Estimates for ideal, clean interfaces

Q: What does surrogate r2SCAN+rVV10 give for ScRh3(110) (Pm-3m) deposited on CuAu3(111) (Pm-3m)?
A: The interface separation energy is 3.04 J m-2.

Task: estimate the surrogate r2SCAN+rVV10 result for niobium-tin(111) (Pm-3n) deposited on PrMg(100) (Pm-3m).
Answer: interface separation energy 2.58 J m-2

Q: What does surrogate r2SCAN+rVV10 give for Fm-3m GeTe(100) on P42/mnm TiO2(100)?
A: The interface separation energy is 0.29 J m-2.

Task: estimate the surrogate r2SCAN+rVV10 result for ruthenium aluminide (110) on a calcium carbonate (10−14) substrate (remark: this method failed a lab check: a work of adhesion's change between two substrates).
Answer: work of interfacial separation per unit area 0.7 J m-2

Q: What does surrogate r2SCAN+rVV10 give for Ti2InN(0001) (P63/mmc) deposited on yttrium orthoaluminate (110) (Pnma) (remark: this method failed a lab check: work of separation)?
A: The interface separation energy is 2.43 J m-2.

Q: What does surrogate r2SCAN+rVV10 give for molybdenum monocarbide (11-20) (P-6m2) deposited on Ag3Sn(021) (Pmmn)?
A: The interface separation energy is 2.33 J m-2.

Task: estimate the surrogate r2SCAN+rVV10 result for Co2Al9(101) (P21/c) deposited on CaIn2P2(0001) (P63/mmc) (remark: this method failed a lab check: work of separation).
Answer: interface separation energy 1.83 J m-2

Task: estimate the surrogate r2SCAN+rVV10 result for titanium trialuminide (101) (I4/mmm) deposited on FeNi3(111) (Pm-3m).
Answer: interface separation energy 3.86 J m-2

Task: estimate the surrogate r2SCAN+rVV10 result for Imm2 Cu2GeTe3(010) on I-4 Zr3Te(101).
Answer: interface separation energy 2.37 J m-2

Task: estimate the surrogate r2SCAN+rVV10 result for Cmcm YGe(010) on Fm-3m Mg2Si(110) (remark: this method failed a lab check: work of separation).
Answer: interface separation energy 1.72 J m-2

Q: What does surrogate r2SCAN+rVV10 give for LaRh(010) (Cmcm) deposited on silver indium telluride (001) (I-42d) (remark: this method failed a lab check: work of separation)?
A: The interface separation energy is 1.92 J m-2.

Task: estimate the surrogate r2SCAN+rVV10 result for Pnma PdSi(101) on P63/mmc ZrNi3(10-10).
Answer: interface separation energy 3.75 J m-2